Rough figures, taken from calculations and perturbed at random.

The donor level (+/0) above Ev obtained with approximate DFT-HSE06 for the magnesium–zirconium complex (MgHf–ZrHf) in monoclinic HfO₂ (P2₁/c) (remark: the host may rearrange around Mg_Hf–Zr_Hf(+1); a lower state of Mg_Hf–Zr_Hf(+1) may be missing) is 0.4 eV.
The approximate PBE0 result for the acceptor level (0/-) above Ev of the carbon–copper complex (C_O–Cuᵢ) in alpha-Al₂O₃ (remark: a level of C_O–Cu_i may be missing) is 5.24 eV.
The approximate PBE0 prediction for the acceptor level (0/-) above Ev of the indium–scandium complex (InHf–ScHf) in monoclinic HfO₂ is 0.79 eV.
Approximate PBE0 triple acceptor level (2-/3-) above Ev for the tantalum–nitrogen complex (Ta_Hf–Nᵢ) in monoclinic HfO₂ (P2₁/c) (remark: Ta_Hf–N_i(-2) can rearrange into a lower defect; Ta_Hf–N_i can rearrange into a lower defect): about 5.45 eV.
Q: What is the approximate DFT-r2SCAN double acceptor level (-/2-) above Ev for Nb on Zr's site next to interstitial H in monoclinic ZrO2 (P21/c)? A: about 4.22 eV.
Approximate DFT-HSE06 | the hafnium–zirconium complex (HfAl–ZrAl) in wurtzite AlN (P6₃mc) | donor level (+/0) above Ev | about 4.01 eV
Here the transition level (0/2-) above Ev for the carbon–germanium complex (CN–GeAl) in 2H-AlN is given by approximate DFT-r2SCAN as 4.77 eV.
For the magnesium–niobium complex (MgHf–NbHf) in baddeleyite-type HfO₂, we find the approximate PBE0 triple acceptor level (2-/3-) above Ev to be 5.16 eV.
System: the fluorine–vacancy complex (FO–VZr) in m-O₂Zr (remark: the host may rearrange around F_O–v_Zr(+1); the host may rearrange around F_O–v_Zr(0); F_O–v_Zr can rearrange into a lower defect); functional: approximate DFT-r2SCAN; donor level (+/0) above Ev: about 0.54 eV.
The predicted transition level (3-/4-) above Ev for Mg on Si's site next to Mg on Si's site in beta-Si3N4 (P63/m) (remark: Mg_Si–Mg_Si(-4) may not be converged), using approximate PBE0, is 3.54 eV.
As for O vacancy in monoclinic ZrO2 (P21/c), the double donor level (2+/+) above Ev with approximate DFT-r2SCAN comes out at 2.84 eV.
